ML-r²SCAN+U predicts that hexagonal KCr$_6$BO$_{12}$ (P6/mmm) has a plasma frequency of 0.7 eV. ML-r²SCAN+rVV10 gives P-3m1 Sm2O2S(01-11) on Pm-3m PdCu3(111) (remark: this method failed a lab check) a work of separation of 1.3 J/m². ML-r2SCAN gives a (10$\bar{1}$0)-oriented surface of hexagonal La$_3$Ir$_2$ (P6/m) a surface energy of 0.8 J/m2. ML-r²SCAN+rVV10 with HSE06 band edges gives P21/m HfSe3(001) on F-43m InP(100) a valence offset (film less substrate) of -0.4 eV. ML-HSE06 gives a (100)-oriented surface of orthorhombic Eu$_2$BiVO$_6$ (Cmc2$_1$) (from the bulk band edges) an ionization energy of 3.9 eV. ML-HSE06 + SOC predicts that the GaSb–InAs$_{1-x}$Sb$_x$ (x = 0.25) heterointerface, strained to In$_{0.5625}$Al$_{0.4375}$P (001) (remark: this method failed a lab check) has a hole barrier from the first layer into the second of 0.4 eV. ML-r2SCAN gives Er5Si3 on Si(110) an interface energy of 0.6 J/m². ML-r²SCAN+rVV10 with HSE06 band edges predicts that the Al$_\text{Mg}$ defect in tetragonal MgCd$_2$ZnTe$_4$ (I$\bar{4}$) (Δμ at the growth limit of lowest defect ΔH$_f$) (remark: further charges may be stable) has a formation energy with Fermi level in mid gap of -0.1 eV. ML-r2SCAN predicts that Pd7Cu2 (P-31m) has a shear modulus of 54 GPa. ML-r²SCAN+rVV10 predicts that a (20$\bar{3}$)-oriented surface of monoclinic Pt$_2$Te$_3$S (C2/m) has a work function of 5.0 eV. ML-r2SCAN gives rhombohedral La$_2$AlCrO$_6$ (R$\bar{3}$) a shear modulus of 101 GPa. ML-r²SCAN+rVV10 gives amorphous 67HfO$_2$-28.3TiO$_2$-4.7Ta$_2$O$_5$ (mol%) (remark: a learned potential made the glass) a Young's modulus of 138 GPa. ML-r2SCAN gives a (011)-oriented surface of orthorhombic Y$_5$Ga$_4$ (Pnma) a surface energy of 1.2 J/m2. ML-r²SCAN+rVV10 with HSE06 band edges predicts that monolayer HfSe2 on Ni(111) (remark: this method failed a lab check) has an electron barrier of 0.2 eV. ML-r2SCAN gives amorphous 75.4Ga$_2$O$_3$·24.6ZrO$_2$ (remark: a learned potential made the glass) a static dielectric constant of 13. ML-r²SCAN and HSE06 gives beta-BaHf(PO$_4$)$_2$ a static dielectric constant of 13. ML-r²SCAN+rVV10 predicts that B24H40N2O12 (P-1) has a mean electron effective mass of 8 m_e. ML-r²SCAN with HSE06 band edges predicts that a Pt$_3$Sn/c-BN(110) Schottky junction (remark: this method failed a lab check) has an electron barrier of 2.8 eV. ML-r²SCAN+rVV10 predicts that the interface between Na(110) and brookite-type TiO$_2$(001) (remark: this method failed a lab check) has a work of separation of 1.2 J/m². ML-r2SCAN gives a (001)-oriented surface of tetragonal LaTi$_4$Pd$_2$ (I4$_1$/amd) a surface energy of 1.4 J/m2. ML-HSE06 gives vanadium substituting for magnesium in rhombohedral barium magnesium carbonate (R$\bar{3}$c) (remark: further charges may be stable) a transition level above valence band (+1/0) of 3.2 eV. ML-r2SCAN gives a VSi$_2$/AlGaN$_2$(000$\bar{1}$) Schottky junction an interface energy of 1.8 J/m². ML-r²SCAN+rVV10 gives Pnma SrNbO3(010) on F-43m GaAs(110) (remark: this method failed a lab check) a work of separation of 1.1 J/m². ML-r²SCAN and r²SCAN+rVV10 predicts that Cs6Ta3Te5Se10 (I41/amd) has a static dielectric constant of 8.